Surrogate-model predictions

Pm-3m PdCu3(100) on Pm-3m ZrRu(100) was studied in surrogate r2SCAN+rVV10, where its work of separation equals 3.96 J/m².

Os (10-10)/Zr (10-10) was studied in surrogate r2SCAN+rVV10, where its work of separation equals 5.69 J/m².

Within surrogate r2SCAN+rVV10, CoSi₂ (110)/ScGe (010) is found to have a work of separation of 2.42 J/m².

SrO (100)/cubic ZnS (100) was studied in surrogate r2SCAN+rVV10, where its work of separation equals 1.16 J/m².

Within surrogate r2SCAN+rVV10, P4/mmm FePd(001) on Pm-3m ThTe(111) is found to have a work of separation of 3.3 J/m².

tetragonal MoO₂ (100)/KI (110) was studied in surrogate r2SCAN+rVV10 (remark: this method failed a lab check: work of separation), where its work of separation equals 0.43 J/m².

Within surrogate r2SCAN+rVV10, TaN (10-10) (P-62m)/CoSi₂ (110) is found to have a work of separation of 3.66 J/m².

MgAg (110)/trigonal La₂O₃ (0001) was studied in surrogate r2SCAN+rVV10 (remark: this method failed a lab check: work of separation), where its work of separation equals 1.04 J/m².

Within surrogate r2SCAN+rVV10, the quartz-structured GeO₂ (0001)–Al (111) interface (remark: this method failed a lab check: a work of adhesion's change between two substrates) is found to have a work of separation of 0.32 J/m².

Within surrogate r2SCAN+rVV10, TaGe₂ (0001)/SrNb₄O₆ (001) is found to have a work of separation of 1.62 J/m².

Within surrogate r2SCAN+rVV10, CuAu (110)/SrGd₂O₄ (100) (remark: this method failed a lab check: work of separation) is found to have a work of separation of 0.74 J/m².

P63/mmc Ru(0001) on Fm-3m ZrO2(110) was studied in surrogate r2SCAN+rVV10 (remark: this method failed a lab check: work of separation), where its work of separation equals 1.66 J/m².